Wherever a method is named below, the value is a machine-learned estimate of what it would give, not a calculation or measurement. Some random noise has been added.

In the ML-predicted HSE06 description of Hf_Al–La_Al in B3 AlAs, the binding energy (positive if they attract) (between neutral defects) is 0.61 eV.
With exchange and correlation described by ML-predicted HSE06, the E$_b$ (positive if bound) for neutral pair from neutral constituents for N on O's site next to interstitial Sc in theta-Al2O3 (C2/m) is 5.05 eV.
For vanadium on Ga's site next to interstitial Li in β-Ga2O3 (C2/m), ML-predicted HSE06 gives the binding energy (energy cost of separating the pair) for neutral pair from neutral constituents as 0.30 eV.
For V_O-Ta_i in cubic Cu2O (Pn-3m), we find the ML-predicted HSE06 E_bind (positive if bound) for neutral defects to be 0.4 eV.
Result for C(Y)–Coᵢ in cubic yttrium oxide (No. 206), ML-predicted HSE06 level, binding energy (positive if they attract) (between neutral defects): 4.0 eV.
Density functional theory with ML-predicted HSE06 puts the association energy for neutral defects (positive means attraction) for a lithium–tungsten defect pair (Li(Si)–W(Si)) in O₄SiZr (I4₁/amd, No. 141) at 3.9 eV.
The ML-predicted HSE06 value of the pair binding energy (energy cost of separating the pair) for neutral pair from neutral constituents for a pair made of Al incorporated on the Si sublattice and Cu incorporated on the Zr sublattice in zircon-type ZrSiO$_4$ is 0.2 eV.
Q: What is the ML-predicted HSE06 binding energy (neutral pair relative to its separate neutral parts, positive if bound) for a single W vacancy immediately neighbouring one cobalt atom in place of a host W atom in ML WS2? A: about 0.6 eV.
